Neural-network predictions for possibly hypothetical materials.

[ML-r2SCAN] InZr on amorphous HfSiO4 (remark: a learned potential made the glass; this method failed a lab check): eWF = 4.1 eV
[ML-r²SCAN+rVV10] Zn(10-10)/1L ZrSe3 junction: work of separation without relaxation = 0.7 J/m2
[ML-r²SCAN+rVV10] RaB4S7 (Pmn2_1, no. 31), (100)-oriented surface: E_vac − E_VBM = 5.0 eV
[ML-r²SCAN+U] ZnBeFe2Si2O8 (R3, no. 146): hole eff. mass = 28 m0
[ML-r²SCAN+rVV10] BiRuIrTeSe2 (Pc, no. 7), (010)-oriented surface: E_vac − E_VBM = 4.9 eV
[ML-r²SCAN+rVV10 with HSE06 band edges] Co(0001)/BeAl2O4(101) interface: E_c − E_F at the interface = 4.6 eV
[ML-r2SCAN] bcc Cu, isolated Zr impurity: E_sol relative to the pure solute element = 0.8 eV
[an ML model of a dielectric-dependent hybrid+SOC] PbSnO3/PbTiO3 on Sr0.5Pb0.5Zr0.25Ti0.75O3(001) (remark: this method failed a lab check): conduction band offset E_c(second layer) − E_c(first layer) = -0.2 eV
[ML-r²SCAN+rVV10] bilayer Zn2Al2Te5 (remark: this method failed a lab check): work of separation = 0.27 J/m2
[an ML model of a learned potential] amorphous (BaO)0.494(Al2O3)0.235(GeO2)0.272: ρ_mass = 4.0 g/cm^3
[ML-r2SCAN] Ir host with Pd solute at T = 700 K: ΔG_seg at grain boundaries = -0.3 eV
[ML-r²SCAN+rVV10] InNb3Te3 (P4/nmm, no. 129) (remark: without LO-TO splitting): highest-frequency Γ mode without LO–TO splitting = 246 cm^-1